# Learned estimates of DFT results (not simulated directly)

According to ML-r2SCAN+rVV10, trigonal ordered Cs0.5Rb0.5TlBr2 (P-31m, No. 162) has a hole mass of 2.70 m_e. According to ML-r2SCAN+rVV10, a (100) slab of monoclinic Li2HgGeTe2S2 (C2, No. 5) has an IP of 5.29 eV. According to ML-r2SCAN+rVV10, amorphous (In2O3)0.324(WO3)0.331(SiO2)0.23(Al2O3)0.115 (remark: a learned potential made the glass) has a mass density ρm of 5.64 g/cm^3. At the ML-r²SCAN level, orthorhombic ordered Fr2Ni3Te1.6S2.4 (Pmmm, No. 47) (remark: without LO-TO splitting) shows a highest phonon wavenumber at q = 0 (without LO–TO splitting) of 413 cm⁻¹. According to ML-r2SCAN+rVV10 with HSE06 band edges, I4/mcm Mo2B(001) on R-3 CaSnO3(0001) (remark: this method failed a lab check) has an electron injection barrier of -0.02 eV. At the ML-r²SCAN level, Be9Al4Sb4Se9 (I-4) shows an estimated band gap Eg of 1.95 eV. At the ML-r²SCAN level, O and Np on each other's sites in Np5O4 (I4/m) (charge: 0) shows an antisite pair formation energy (nearby sites) of 4.72 eV. According to an ML model of a dielectric-dependent hybrid with spin–orbit coupling, a SrxPb1−xSnO3 (x = 0.5)/YLuO3 heterostructure, strained to KTaO3 (001) (remark: this method failed a lab check) has a conduction band offset Ec(YLuO3) − Ec(Sr0.5Pb0.5SnO3) of 3.06 eV. According to ML-r²SCAN, YHfCu4Al2 (P-62m) has an estimated band gap Eg of 0.00 eV. According to ML-r2SCAN with HSE06 band edges, a Cu(Ra) center in orthorhombic radium yttrium copper selenide (RaYCuSe3) (Cmcm, No. 63) (in the growth environment that most promotes this defect) (remark: further charges may be stable) has a defect formation enthalpy with the Fermi energy at midgap of 0.53 eV. At the ML-r2SCAN with HSE06 band edges level, RhPb on Si(001) (remark: this method failed a lab check) shows an electron injection barrier of 0.61 eV. At the ML-r2SCAN+D4 level, a neutral V(Ir) center in hexagonal MoIr intermetallic (P63/m, No. 176) (Ir-rich chemical potentials) shows a formation energy E_f of 3.45 eV. At the ML-r2SCAN+rVV10 level, a P63/mmc GaS (0001)/P63/mmc Ti2AlC (0001) stack (remark: this method failed a lab check) shows an interface separation energy of 2.59 J/m2. At the ML-HSE06 level, rhombohedral CrMn4Rh10Ga5 intermetallic (R-3m, No. 166) shows an estimated band gap Eg of 0.00 eV. According to ML-r²SCAN, orthorhombic AuInSn2 intermetallic (Cmcm, No. 63) has a ΔEf of -0.02 eV per atom. According to ML-RPBE, a (110) slab of cubic strontium silicide (Sr3Si) (Fm-3m, No. 225) has an E_ads(C) from RPBE of 2.59 eV.